Provenance: each value below was estimated by a machine-learned model emulating the named method, and none was calculated or measured. Some random noise has been added.

Turning to the Ru_i defect at the interface that Si(110) forms with RhO2 (remark: an idealized interface), the ML-predicted r2SCAN segregation energy (final minus initial energy as the dopant leaves the semiconductor interior for the best interface site) amounts to -2.25 eV.
The value we adopt for the ML-predicted HSE06 pair binding energy of the Ti_In substitutional defect next to one P atom in place of a host O atom in bixbyite In2O3 (remark: all defects neutral) is about 0.6 eV.
As for an interstitial Cr atom at the interface that Ge(111) forms with La (remark: an idealized interface), the segregation energy (dopant energy at the best interface site minus that inside the semiconductor) with ML-predicted r2SCAN comes out at about -3.67 eV.
For the pair binding energy (neutral charge states, negative if unbound) for a substitutional Se atom with a single Co interstitial as its nearest neighbour in Ge (Fd-3m), the ML-predicted HSE06 value is 1.10 eV.
Applied to a pair of adjacent defects in HfO2 (Pca21) comprising Cr at a site normally held by Hf and substitutional Cd on the Hf site, ML-predicted HSE06 gives the neutral complex binding energy as 1.5 eV.
In the ML-predicted HSE06 description of an interstitial Co atom taken up by an empty Zn lattice site in ZnO (P63mc), the association energy (energy released on pairing, with all species neutral) is 6.1 eV.
